Surrogate-model predictions for materials that may not exist (not first-principles results):

With ML-r²SCAN, we obtain for Sc14Ag7SnPd10O36 (P1) a conduction-band polaron binding energy of 130 meV.